Surrogate-model predictions

crystal & space group & case & method & remark & result \\
\hline
wurtzite GaN & - & 1NN complex of Mo occupying one Ga site with the O_N substitutional defect & surrogate HSE06 & - & charge-conserving binding energy for Mo_Ga(0) + O_N(+1) + e⁻ → Mo_Ga–O_N(0) 0.55 eV \\
hafnon, HfSiO4 & - & silicon replacing a hafnium atom paired with a Ta_Hf substitution & ML-HSE06 & - & binding energy for Si_Hf(-2) + Ta_Hf(-3) → Si_Hf–Ta_Hf(-5) -1.15 eV \\
hexagonal La2O3 & P-3m1 & S in place of one O atom next to a missing O atom & estimated HSE06 & shallow levels aren't counted & location of ε(-2/-3) above the valence band edge 5.3 eV \\
cubic Sc2O3 & - & interstitial Mn next to interstitial N & ML-estimated HSE06 & - & energy lowering upon pairing, Mn_i(+2) + N_i(+1) → Mn_i–N_i(+3) 0.3 eV \\
3C-SiC & - & Si-site Cl with an adjacent Si vacancy with charge -1 & ML-estimated r2SCAN & - & activation energy for migration 4.64 eV \\
zinc-blende GaP & - & 0 state of Si_P–V_P pair & ML-estimated HSE06 & - & rate-limiting migration barrier 2.88 eV \\
ZnTe & F-43m & Ga interstitial in the +3 charge state, zinc-blende & ML-predicted HSE06 & - & kinetic barrier to long-range diffusion 1.11 eV \\
rutile GeO2 & - & S_i^-2 & surrogate r2SCAN & - & migration barrier 0.74 eV \\
wurtzite AlN & - & N monovacancy directly beside Ba at a site normally held by Al & estimated HSE06 & - & energy lowering upon pairing, Ba_Al(0) + v_N(+1) → Ba_Al–v_N(+1) 3.14 eV \\
diamond cubic Si & Fd-3m & complex of a copper interstitial and a sodium interstitial & estimated HSE06 & - & binding energy (positive if they attract) (Cu_i(0) + Na_i(+1) → Cu_i–Na_i(+1)) 0.18 eV \\
cuprite Cu2O & - & N substituting for O immediately neighbouring the Cl_i defect & surrogate HSE06 & shallow levels aren't counted & transition level above valence band (0/-1) 1.71 eV \\
zinc-blende CdTe & F-43m & nearest-neighbor pair of a Ti atom occupying a Cd site and Cl on the Te site & ML-predicted HSE06 & - & binding energy for all-neutral constituents 0.42 eV \\
wurtzite ZnO & - & Se on the O site paired with a O vacancy with charge 0 & estimated r2SCAN & - & migration barrier 2.77 eV \\
zinc-blende SiGe & - & Ga_Si-Sc_Ge pair, an ordered alloy & surrogate HSE06 & - & pair binding energy (Ga_Si(-1) + Sc_Ge(-1) + 2 h⁺ → Ga_Si–Sc_Ge(0)) 0.14 eV \\
baddeleyite-type HfO2 & - & 1NN complex of an interstitial Cu atom with substitutional Ta on the Hf site & surrogate HSE06 & - & reaction energy gain for Ta_Hf(0) + Cu_i(-1) → Ta_Hf–Cu_i(-1) 0.52 eV \\
wurtzite BeO & - & nearest-neighbor pair of a cobalt interstitial and an extra, interstitial beryllium atom & surrogate HSE06 & - & equilibrium binding energy at the conduction band's bottom 0.13 eV \\
cubic Y2O3 & Ia-3 & complex of P in place of one O atom and interstitial Na & ML-estimated HSE06 & - & energy gain upon P_O(+3) + Na_i(+1) → P_O–Na_i(+4) -0.44 eV \\
α-quartz SiO2 & - & nearest-neighbor pair of a sodium interstitial and an arsenic atom occupying a silicon site & ML-HSE06 & - & binding energy at E_F = the valence band's top -1.27 eV \\
anatase TiO2 & - & Al substituting for Ti paired with a Si_Ti substitution & ML-estimated HSE06 & - & binding energy of the complex formed via Al_Ti(0) + Si_Ti(0) → Al_Ti–Si_Ti(0) 0.31 eV \\
orthorhombic Si2N2O & - & Zn_Si-O_i complex & ML-predicted HSE06 & - & energy lowering upon pairing, Zn_Si(-1) + O_i(0) → Zn_Si–O_i(-1) 0.98 eV \\
zinc-blende GaAs & F-43m & first-neighbour pair formed by Se occupying one As site and Ti substituting for Ga & ML-estimated HSE06 & - & complex binding energy with E_F at the valence band's top -0.37 eV \\
beta-Ga2O3 & C2/m & complex of substitutional Cl on the O sublattice and a Mo_Ga substitution & ML-predicted HSE06 & shallow levels aren't counted & thermodynamic charge transition level (+4/+3) from the valence band 1.02 eV \\
Ge-I & - & interstitial O with the Li interstitial as its nearest neighbour & ML-HSE06 & - & binding energy for all-neutral constituents 0.38 eV \\
rutile SnO2 & P42/mnm & Ga occupying one Sn site and the Hf_Sn substitutional defect side by side & ML-HSE06 & - & binding energy of the complex formed via Ga_Sn(-1) + Hf_Sn(0) → Ga_Sn–Hf_Sn(-1) 0.11 eV \\